* K2Na2TeS [No. 99], (001) slab: ML-r2SCAN+rVV10 ionization potential 3.15 eV
* BaLaMgP3 [No. 62], (010) slab: ML-r2SCAN+rVV10 ionization potential 3.50 eV
* Ac2NiGeO6 [No. 36], (110) slab: ML-r2SCAN ionization potential 4.30 eV
* ZnCdTe2 [No. 55], (110) slab: ML-r2SCAN ionization potential 5.54 eV
* potassium tetrahydroaluminate [No. 24], (210) slab: ML-r2SCAN+rVV10 ionization potential 6.12 eV
* Cu2MgSnTe2O2 [No. 5], (100) slab: ML-r2SCAN+rVV10 ionization potential 4.68 eV
* LiHo3GeS7 [No. 173], (10-10) slab: ML-r2SCAN (remark: 4f levels left out) ionization potential 5.70 eV
* Cs2ZnTiO4 [No. 4], (103) slab: ML-r2SCAN ionization potential 4.15 eV
* Ba4Fe4O11 [Amm2], (115) surface: ML-r2SCAN ionization potential 4.13 eV
* K3Rb2V2GaO9 [P-1], (010) surface: ML-r2SCAN ionization potential 4.68 eV
* calcium monosulfide [No. 1], (1-34) slab: ML-r2SCAN+rVV10 ionization potential 5.00 eV
* Sr2TlAg3TeSe3 [No. 166], (11-20) slab: ML-r2SCAN ionization potential 4.41 eV
* Sc2Si3C5N10 [No. 194], (10-10) slab: ML-r2SCAN ionization potential 5.69 eV
* C6H18N4O6 [P21/c], (010) surface: ML-r2SCAN+rVV10 ionization potential 5.65 eV
* AcSeO [Pnma], (001) surface: ML-r2SCAN ionization potential 4.96 eV
* Ba2HgPb [Fm-3m], (111) surface: ML-r2SCAN+rVV10 ionization potential 2.61 eV
* BiMg2AsO6 [No. 63], (130) slab: ML-r2SCAN ionization potential 6.03 eV
* Mg8Np3Fe3Sn2O19 [No. 38], (311) slab: ML-r2SCAN ionization potential 3.52 eV
* Lu2Ge9Se3S9 [No. 2], (10-2) slab: ML-r2SCAN ionization potential 5.30 eV
* LiMoTe2 [No. 2], (1-10) slab: ML-r2SCAN+rVV10 ionization potential 4.35 eV
* In2GaN3 [No. 119], (116) slab: ML-r2SCAN ionization potential 5.38 eV
* RbVO(SO4)2 [No. 19], (011) slab: ML-r2SCAN ionization potential 7.79 eV
* Pt2CaS3 [No. 164], (0001) slab: ML-r2SCAN ionization potential 4.70 eV
* B3O [Imma], (101) surface: ML-r2SCAN+rVV10 ionization potential 5.74 eV
* Rb(Sb4O6)(BF4) [No. 216], (110) slab: ML-r2SCAN ionization potential 6.23 eV
* Pb2BrClF2 [No. 129], (001) slab: ML-r2SCAN+rVV10 ionization potential 7.48 eV
* KCaMoReO8 [No. 13], (010) slab: ML-r2SCAN ionization potential 6.92 eV
* NaBa2YH4O2 [No. 139], (103) slab: ML-r2SCAN ionization potential 3.90 eV
* MgSnSe2 [Pnma], (010) surface: ML-r2SCAN+rVV10 ionization potential 5.39 eV
* BaTiTeO6 [No. 149], (0001) slab: ML-r2SCAN ionization potential 4.58 eV
* spinel manganese(II) chromite, (100) slab: ML-r2SCAN+U ionization potential 4.56 eV
* Ag5SiAsS7 [No. 4], (101) slab: ML-r2SCAN ionization potential 5.64 eV